# Estimates from a network trained on simulations for possibly hypothetical materials (not calculations)

| formula | symmetry | system | method | remark | midgap formation energy [eV] |
|---|---|---|---|---|---|
| Sr₂ZrO₄ | Pbam | O monovacancy, in the growth that favours it most | ML-r2SCAN with HSE06 band edges | further charges may be stable | -0.94 |
| InGaAsP | R3m | P monovacancy, in the growth that favours it most | ML-r2SCAN+rVV10 with HSE06 band edges | further charges may be stable | 1.70 |